Output of a DFT surrogate for materials that may not exist (not first-principles results).

When Y3Li3TiS8 (R-3m) is calculated with ML-r2SCAN, the longitudinal sound speed is 5.38 km/s.